# Neural-network predictions for real and hypothetical materials

| formula | space group | system | functional | specific surface energy [J m⁻²] |
|---|---|---|---|---|
| (110)-oriented Sn4Ni5Co4 surface | P-43m | - | ML-r2SCAN meta-GGA | 1.31 |
| (111)-oriented ScY2Rb3Se3S3 surface | Cm | - | ML-r2SCAN+rVV10 | 0.53 |
| (10-11)-oriented ZnW3Hf2 surface | R-3m | - | ML-r2SCAN meta-GGA | 2.73 |
| In2SeS5 | P1 | (100) surface | ML-r2SCAN+rVV10 | 0.28 |